These notes report only estimates from a machine-learned model of what the named methods would give, not calculations or measurements. Some random noise has been added.

Question: For Cu at an interstitial site at the interface of Ge(111) with an overlayer of TiSi2 (remark: an idealized interface), what is the segregation energy (dopant energy at the best interface site minus that inside the semiconductor) in surrogate r2SCAN? Answer: about -1.4 eV.
Our surrogate r2SCAN estimate of the minimum segregation energy (interface minus semiconductor interior, at the most favourable site) for Mg on a host lattice site at the junction of Mo3Ge (A15) and Si(111) (remark: an idealized interface) is -3.2 eV.
In the case of an interface between Re2P (relaxed from COD 9009204) and Si(001) containing one Sc atom in an interstitial position (remark: an idealized interface), the segregation energy per atom (most stable interface position minus a position inside the semiconductor) from surrogate r2SCAN is about -3.0 eV.
We report the surrogate r2SCAN interfacial dopant segregation energy for LaCu2 on Si(001) with the P-on-Si substitution at the interface (remark: an idealized interface) as -1.8 eV.
We report the surrogate r2SCAN segregation energy (negative when the best interface site is more stable than a site inside the semiconductor) for an interface between ScB12 (relaxed from COD 1511397) and Si(001) containing one F atom in an interstitial position (remark: an idealized interface) as -1.9 eV.
This section concerns HfGe2 on Si(001) with the As-on-Si substitution at the interface (remark: an idealized interface), whose dopant segregation energy (best interface site relative to the semiconductor interior, negative if the interface is preferred) in surrogate r2SCAN is -0.9 eV.
Note on an interstitial W atom where amorphous HfTiO4 meets Si(001) (remark: an idealized interface; a learned potential made the glass): segregation energy (negative when the best interface site is more stable than a site inside the semiconductor) with surrogate r2SCAN is about 0.1 eV.
According to surrogate r2SCAN, the interfacial segregation energy for an interface between La and Ge(001) containing substitutional N on the Ge site (remark: an idealized interface) equals about -5.5 eV.
